ML-r2SCAN predicts that a (101) slab of Mo8Nb (I4/mmm) has a work function of 3.9 eV. an ML model of the study of a defect (r²SCAN, against HSE06's band edges) predicts that a Ni interstitial in HgCe3RbO7 (C2/m) (remark: further charges may be stable) has a defect's formation energy in mid-gap, under the growth that favours it of 1.5 eV. ML-PBE0 gives Yb2O3 (C2/m) a static permittivity of 17. ML-r2SCAN gives a-Zr–Si (89 at.% Zr and 11 at.% Si) (remark: a learned potential made the glass) a formation energy of -0.1 eV/atom. ML-r2SCAN gives Zr3Ti3Ge2Si (P-62m) a plasma frequency of 2.4 eV. ML-r2SCAN gives Sr and Ca on each other's sites in MoCaSr2O6 (Fm-3m) (charge: 0) an energy to exchange two nearby atoms of 1.4 eV. ML-r2SCAN predicts that a film of Pt3In on a-HfSiO4 (remark: a learned potential made the glass; this method failed a lab check) has an effective work function of 4.9 eV. ML-r2SCAN predicts that a film of crystalline Nb3Ti on a-HfO2 (remark: a learned potential made the glass) has a unrelaxed work of separation of 3.3 J/m². ML-r²SCAN+U gives Sc2MnSbO8 (Cmmm) a bulk modulus of 189 GPa. ML-GW (G0W0 from HSE06) gives KCu4AsS4 (P21) an estimated band gap of 2.2 eV. an ML model of a dielectric-dependent hybrid+SOC predicts that the PbTiO3/SrZrO3 heterojunction on LaScO3(001) (remark: this method failed a lab check) has an electron barrier from the first layer into the second of 2.0 eV. ML-r2SCAN gives OsIrCuSc6 (Immm) a bulk modulus of 98 GPa. ML-r²SCAN+rVV10 with HSE06 band edges predicts that cubic TiNiSn(110) covered by bixbyite Tm2O3(110) (remark: 4f levels left out) has a valence offset (film less substrate) of -3.5 eV. ML-r²SCAN+rVV10 predicts that a film of orthorhombic ZnAs(100) on pyroxene-type BiGaO3(100), fit 2 (remark: this method failed a lab check) has a work of separation of 0.9 J/m². ML-r²SCAN+rVV10 predicts that Sb(0001)/C-terminated tungsten carbide-structured MoC(0001) (remark: this method failed a lab check) has a work of separation of 1.8 J/m². ML-r²SCAN+rVV10 predicts that amorphous Si46B41Al13 oxynitride with 31% N (remark: a learned potential made the glass) has a Young's modulus of 91 GPa.